Estimated by a model fitted to DFT

Formula, Theory, Remark, Work of separation [J m-2]
cubic FeCo(110) on a wurtz-stannite Cu2MgSiS4(010) substrate, estimated r2SCAN+rVV10, this method failed a lab check: work of separation, 1.58
rhombohedral Ti5Al2C3(0001) on a trigonal Rb2PtC2(10-10) substrate, estimated r2SCAN+rVV10, this method failed a lab check: work of separation, 0.39
P213 PtAl(110) on P63/mmc Mg(10-10), estimated r2SCAN+rVV10, -, 2.78
tetragonal AgYTe2(100) on a cubic SnTe(100) substrate, estimated r2SCAN+rVV10, -, 0.55